1. Ni8Ga2Si [Immm]: ML-r2SCAN lowest plasmon 17.4 eV
2. B₁₂Y₆Ga [R3̄, #148]: ML-r2SCAN lowest plasmon 17.0 eV
3. Sr3TlIn3P4 [Fddd]: ML-r²SCAN+rVV10 lowest plasmon 12.3 eV
4. AlIn12Cu4Rh7 [Cmmm]: ML-r2SCAN lowest plasmon 12.9 eV
5. ScZrSb [I4/mmm, #139]: ML-r2SCAN lowest plasmon 16.5 eV
6. Sr₂Rh₃CuSn₄ [P4̄m2, #115]: ML-r2SCAN lowest plasmon 12.4 eV
7. La₃Ni₇Ge₄ [C2/m, #12]: ML-r2SCAN lowest plasmon 14.2 eV
8. SrPtAl₂ [R3m, #160]: ML-r2SCAN lowest plasmon 12.4 eV
9. Co₆GaGe [P6̄m2, #187]: ML-r2SCAN lowest plasmon 18.1 eV
10. Ta₄GeB [P4/mcc, #124]: ML-r2SCAN lowest plasmon 21.7 eV
11. Sr₃Pd₉Zn₂ [Immm, #71]: ML-r2SCAN lowest plasmon 8.1 eV
12. Sc7TiZn6Sn4Ru4 [P1]: ML-r2SCAN lowest plasmon 14.6 eV